Estimated by a model fitted to DFT

| Compound | Theory | Remark | Interfacial work of separation [J m⁻²] |
|---|---|---|---|
| Cmcm Fe3Al2Si4(010) on I-42d AgInS2(101) | ML-estimated r2SCAN+rVV10 | this method failed a lab check: work of separation | 1.86 |
| Li(110) [Im-3m]/Li$_{2}$ZrF$_{6}$(10-10) [P-31m] interface | ML-estimated r2SCAN+rVV10 | this method failed a lab check: work of separation | 0.42 |
| Pnma CaTiO3(010) on P4/nmm LaCuOSe(102) | ML-estimated r2SCAN+rVV10 | - | 1.16 |
| Au(111) [Fm-3m]/SrF$_{2}$(110) [Fm-3m] interface | ML-estimated r2SCAN+rVV10 | this method failed a lab check: work of separation | 0.46 |
| F-43m ZnSe(110) on R-3m NaTmS2(10-14) | ML-estimated r2SCAN+rVV10 | - | 0.51 |
| CaUO$_{4}$(01-12) [R-3m]/GaN(10-10) [P6$_{3}$mc] interface | ML-estimated r2SCAN+rVV10 | - | 1.14 |
| Ti$_{2}$Se(100) [Pnnm]/ScPt(110) [Pm-3m] interface | ML-estimated r2SCAN+rVV10 | - | 2.56 |
| Si-ended La$_{2}$SiO$_{5}$(010) covered by Ir(111) | ML-estimated r2SCAN+rVV10 | this method failed a lab check: a work of adhesion's change between two substrates | 1.07 |
| P21/m Ta2Se3(10-1) on Fm-3m NaF(100) | ML-estimated r2SCAN+rVV10 | this method failed a lab check: work of separation | 0.27 |
| Cu$_{2}$SnTe$_{3}$(010) [Imm2]/BeSe(110) [F-43m] interface | ML-estimated r2SCAN+rVV10 | this method failed a lab check: work of separation | 0.21 |
| YSi$_{2}$(11-20) [P6/mmm]/NiSi$_{2}$(111) [Fm-3m] interface | ML-estimated r2SCAN+rVV10 | - | 1.5 |
| Ag$_{2}$F(01-11) [P-3m1]/Ag(100) [Fm-3m] interface | ML-estimated r2SCAN+rVV10 | - | 1.73 |
| TmTl(100) [Pm-3m]/ScSe(100) [Fm-3m] interface | ML-estimated r2SCAN+rVV10 | - | 1.76 |
| P63/mmc C(0001) on P63mc ZnS(0001)B | ML-estimated r2SCAN+rVV10 | this method failed a lab check: work of separation | 0.24 |
| PdCoO$_{2}$(01-12) [R-3m]/Hf$_{2}$N$_{2}$S(0001) [P-3m1] interface | ML-estimated r2SCAN+rVV10 | this method failed a lab check: work of separation | 1.94 |
| GaP(110) [F-43m]/TlBr(100) [Pm-3m] interface | ML-estimated r2SCAN+rVV10 | - | 0.44 |
| Pm-3m HoRh(110) on Im-3m Mo(100) | ML-estimated r2SCAN+rVV10 | - | 3.63 |
| C2/c Cu6Sn5(001) on Fd-3m LuIr2(110) | ML-estimated r2SCAN+rVV10 | - | 3.59 |
| Nb$_{3}$Pt(111) [Pm-3n]/Ta(111) [Im-3m] interface | ML-estimated r2SCAN+rVV10 | - | 4.57 |
| MoSi$_{2}$(101) [I4/mmm]/TaSi$_{2}$(0001) [P6$_{4}$22] interface | ML-estimated r2SCAN+rVV10 | - | 3.38 |
| KBr(001) covered by Cu$_{3}$Au(111) | ML-estimated r2SCAN+rVV10 | this method failed a lab check: a work of adhesion's change between two substrates | 0.45 |
| Fm-3m TiC(100) on Fm-3m KCl(100) | ML-estimated r2SCAN+rVV10 | this method failed a lab check: work of separation | 0.34 |
| C(111) [Fd-3m]/Cu$_{2}$O(110) [Pn-3m] interface | ML-estimated r2SCAN+rVV10 | - | 1.25 |
| Ru(0001) [P6$_{3}$/mmc]/SiO$_{2}$(100) [P4$_{1}$2$_{1}$2] interface | ML-estimated r2SCAN+rVV10 | this method failed a lab check: work of separation | 2.26 |